Properties predicted by machine learning for real and hypothetical materials (not first-principles results)

Calculations on PbPt2CdBi2 [I-42d] with ML-r2SCAN+rVV10 yield an incompressibility of 91 GPa.